Output of a DFT surrogate for known or invented materials:

Task: estimate the ML-HSE result for the C$_\text{O}$ defect in orthorhombic Ga$_{2}$GeO$_{5}$ (Cmcm) (remark: further charges may be stable).
Answer: (+/0) charge transition level above the VBM 2.85 eV

Task: estimate the ML-r2SCAN+rVV10 with HSE06 band edges result for the Hf(0001)/NaF(110) interface.
Answer: electron injection barrier 1.72 eV

Q: What does ML-r2SCAN+rVV10 give for the (110) cubic Zn$_{15}$SnS$_{16}$ surface (I$\bar{4}$3m) (from the bulk band edges)?
A: The ionisation energy is 5.40 eV.

Task: estimate the ML-r²SCAN result for a film of Ta$_{2}$Co on AlN(000$\bar{1}$).
Answer: interfacial energy σ 2.68 J m⁻²

Q: What does ML-GGA-PBEsol give for the (310) tetragonal Bi$_{4}$InNpS$_{4}$ surface (I4/m)?
A: The surface energy γ is 0.30 J m⁻².

Q: What does ML-r²SCAN give for rhombohedral Ra$_{2}$SrWO$_{6}$ (R$\bar{3}$)?
A: The average lattice thermal conductivity κ$_{L}$ at room temperature without isotope scattering (Boltzmann transport equation, r2SCAN) is 1.03 W/mK.

Task: estimate the ML-r2SCAN+U result for trigonal CaMn(CO$_{3}$)$_{2}$ (P$\bar{3}$) (remark: without LO-TO splitting).
Answer: highest-frequency Γ mode without LO–TO splitting 1433 1/cm

Q: What does ML-r2SCAN with HSE06 band edges give for Si on Ga's site in BaGa2GeN4 (I-42m) (in the growth that favours it most) (remark: further charges may be stable)?
A: The ΔH$_{f}$ (E$_{F}$ = E$_{VBM}$ + E$_{g}$/2) is 0.44 eV.

Task: estimate the ML-HSE result for the Cl$_\text{O}$ defect in monoclinic Mg$_{5}$CdO$_{6}$ (C2/m) (remark: further charges may be stable).
Answer: (+/0) charge transition level above the VBM 4.60 eV

Q: What does ML-r2SCAN+U give for rhombohedral Na$_{6}$MgBaFe$_{4}$(PO$_{4}$)$_{6}$ (R$\bar{3}$)?
A: The E$_{form}$ is -2.48 eV per atom.

Task: estimate the ML-HSE result for rhombohedral SrCaAs$_{15}$P$_{15}$ (R$\bar{3}$m).
Answer: predicted band gap 0.71 eV

Task: estimate the ML-r²SCAN result for P-doped Ti at 600 K.
Answer: free energy of grain boundary segregation -0.67 eV

Q: What does ML-r²SCAN give for LiSc(TiO3)2 (R-3)?
A: The average electron effective mass is 4.4 m₀.

Task: estimate the ML-r2SCAN and HSE06 result for SrAg2RuF8 (P2/m).
Answer: electronic dielectric constant 2.74

Q: What does ML-r2SCAN+rVV10 give for trigonal TlMgSbI$_{6}$ (P312)?
A: The E$_{form}$ is -0.71 eV per atom.

Task: estimate the ML-r2SCAN+rVV10 with HSE06 band edges result for the Au(001)/SrHfO$_{3}$(001) interface.
Answer: electron injection barrier 2.77 eV

Task: estimate the ML-r2SCAN+rVV10 result for the (11-20) surface of CdAl4P4S (R3m).
Answer: surface energy γ 1.01 J m⁻²

Q: What does ML-r2SCAN+rVV10 with HSE06 band edges give for the Tl(0001)/LaOBr(001) interface?
A: The electron injection barrier is 1.00 eV.

Q: What does ML-r2SCAN+rVV10 with HSE06 band edges give for Al$_{2}$Ge$_{2}$O$_{7}$(100) [C2/c] contacted by In(110) [I4/mmm] (remark: this method failed a lab check)?
A: The electron injection barrier is 1.64 eV.

Task: estimate the ML-r2SCAN+rVV10 result for hafnium aluminum silicon oxynitride glass (Al/(Hf+Al+Si) = 0.22, Si/(Hf+Al+Si) = 0.15, N/(N+O) = 0.5) (remark: a learned potential made the glass).
Answer: Young's modulus 165 GPa

Task: estimate the ML-r2SCAN+rVV10 result for single-layer SnSe supported on Ga(010).
Answer: energy per unit area to separate the interface into unrelaxed slabs 1.05 J m⁻²

Q: What does ML-r²SCAN give for triclinic KY(SO$_{4}$)$_{2}$ (P$\bar{1}$) (evaluated at temperature T = 300 K)?
A: The lattice thermal conductivity κ$_{pure}$ of isotopically pure material is 1.35 W/mK.

Q: What does ML-r²SCAN give for CaMg12 (I4/mmm)?
A: The predicted band gap is 0.00 eV.

Q: What does ML-r²SCAN give for the (001) orthorhombic RaTh$_{2}$Si$_{7}$N$_{12}$O surface (Pma2)?
A: The ionisation energy is 4.05 eV.

Task: estimate the ML-r²SCAN result for the (110) surface of TaRhCu (Imm2).
Answer: WF 4.71 eV

Q: What does ML-r2SCAN+rVV10 give for triclinic TaTiBi$_{4}$ (P$\bar{1}$)?
A: The predicted band gap is 0.00 eV.

Task: estimate the ML-r²SCAN result for Li5Ga2Al3O10 (R-3m) (remark: without LO-TO splitting).
Answer: highest-frequency Γ mode without LO–TO splitting 777 1/cm

Q: What does ML-r²SCAN give for a crystalline Mo$_{3}$WC$_{4}$ gate electrode on a-Al$_{2}$O$_{3}$, with 7 O/nm² at the interface (remark: a learned potential made the glass; this method failed a lab check)?
A: The WF_eff is 4.93 eV.

Task: estimate the ML-r²SCAN result for the (112) surface of Cu15AgGa4 (P4/mmm).
Answer: surface energy γ 1.36 J m⁻²

Task: estimate the ML-HSE result for the (100) monoclinic CuV$_{2}$O$_{6}$ surface (C2/m) (from the bulk band edges).
Answer: ionisation energy 8.84 eV

Task: estimate the ML-r2SCAN+rVV10 result for Cmcm CaAg(001) on R-3m Ba3As2O8(01-12) (remark: this method failed a lab check).
Answer: work of separation W$_{sep}$ 0.82 J m⁻²

Q: What does ML-r2SCAN+rVV10 give for a film of Sb$_{2}$S$_{3}$(100) [Pnma] on CoPt(001) [P4/mmm] (remark: this method failed a lab check)?
A: The work of separation W$_{sep}$ is 2.24 J m⁻².